Machine-learning estimates, not calculations

estimated HSE06 run on polar orthorhombic HfO2, Li_Hf-P_O pair finished: binding energy in the neutral charge state = 6.53 eV
ML-predicted HSE06 run on 4H-SiC, nearest-neighbour configuration of a single Al atom replacing Si and F substituting for C finished: energy gain upon Al_Si(-1) + F_C(+1) → Al_Si–F_C(0) = 1.39 eV
ML-predicted HSE06 run on beta-Ga2O3 (space group C2/m), complex of an In atom occupying a Ga site and substitutional La on the Ga sublattice finished: pair binding energy at total charge 0 = -0.01 eV
ML-estimated HSE06 run on rutile (TiO2), N on O's site next to S on O's site finished: pair binding energy at total charge +1 = 0.91 eV
surrogate HSE06 run on α-Al2O3, P atom occupying an Al site paired with a missing Al atom finished: charge-neutral pair binding energy = 9 eV
ML-estimated HSE06 run on silicon, single K atom replacing Si and the F interstitial on neighbouring sites finished: binding energy (positive if they attract) (K_Si(0) + F_i(+1) → K_Si–F_i(+1)) = 1.52 eV